# ML estimates for possibly hypothetical materials (not first-principles results)

Task: estimate the ML-r2SCAN meta-GGA result for Mg3RhCo2 [P4/mmm].
Answer: universal elastic anisotropy (AU) 0.69

Q: What does ML-r2SCAN meta-GGA give for Sc3RuGaAl2P2 [Cmcm]?
A: The universal elastic anisotropy (AU) is 0.29.

Task: estimate the ML-r²SCAN+U result for Ba2CoInSe5 [Cmc2_1].
Answer: universal elastic anisotropy (AU) 0.87

Task: estimate the ML-r2SCAN meta-GGA result for Sr2Rh4IrSb3 [P-4m2].
Answer: universal elastic anisotropy (AU) 0.284